These calculated values have been blurred a little, so none is exact

| Formula | System | Theory | Remark | Rate-limiting migration barrier (in all three dimensions) [eV] |
|---|---|---|---|---|
| rutile GeO2 | interstitial Zr atoms, q = +4 | approximate r2SCAN | In r2SCAN a form with the displaced host atom further from the guest, or the host further rearranged, lies up to 0.6 eV below the lowest compact form | 1.69 |